Neural-network predictions for possibly hypothetical materials.

| Formula | Symmetry | Case | Functional | Ionisation energy [eV] |
|---|---|---|---|---|
| rhombohedral Ba₂CaB₆O₁₂ (10-11) | R-3 | from the bulk band edges | ML-HSE06 hybrid DFT | 7.73 |
| InSe | P63/mmc | (0001) surface, from the bulk band edges | ML-HSE06 hybrid DFT | 5.75 |
| monoclinic Ba₂MgTeO₆ (001) | C2/m | from the bulk band edges | ML-HSE06 hybrid DFT | 5.08 |
| tetragonal YZnAsO (101) | P4/nmm | from the bulk band edges | ML-r2SCAN meta-GGA | 3.79 |
| monoclinic Ca₃Ge₂P₄ (10-1) | P2₁/c | from the bulk band edges | ML-r2SCAN meta-GGA | 4.31 |
| triclinic RuMo₂S₄ (100) | P-1 | from the bulk band edges | ML-r2SCAN meta-GGA | 5.38 |
| tetragonal MnAl₂O₄ (110) | I4₁/amd | from the bulk band edges | ML-r²SCAN+U | 5.40 |
| CaCuAs2O7 | P21/c | (001) surface, from the bulk band edges | ML-r2SCAN meta-GGA | 7.20 |
| triclinic PbMg₈Cd₃S₁₂ (101) | P1 | from the bulk band edges | ML-r2SCAN meta-GGA | 5.73 |
| trigonal CsScW₂O₈ (01-11) | P-3m1 | from the bulk band edges | ML-r²SCAN+U | 8.01 |
| SrSi2O5 | P-1 | (110) surface, from the bulk band edges | ML-r2SCAN meta-GGA | 6.92 |
| tetragonal Zr₄Ti₂Ag₃Bi₃O₁₈ (001) | P4/nmm | from the bulk band edges | ML-r2SCAN meta-GGA | 5.02 |
| orthorhombic CsMgPO₄ (101) | Pnma | from the bulk band edges | ML-r2SCAN meta-GGA | 5.79 |
| rhombohedral Li₃YCrN₃ (10-11) | R-3 | from the bulk band edges | ML-HSE06 hybrid DFT | 3.09 |
| triclinic CaBi₂PbAu₂S₆ (02-1) | P-1 | from the bulk band edges | ML-HSE06 hybrid DFT | 5.37 |
| orthorhombic KNiAsO₄·H₂O (100) | Pmn2₁ | from the bulk band edges | ML-r²SCAN+U | 6.44 |